# Output of a DFT surrogate for known or invented materials

With ML-r2SCAN+rVV10, we obtain for Cu₂HgSiPd₄ (#121) an energy of zero-point lattice vibrations of 28.1 meV/atom. With ML-r²SCAN, we obtain for Ni₆InSi₂ (#146) an Im ε_inter at ħω = 1.5 eV of 24.7.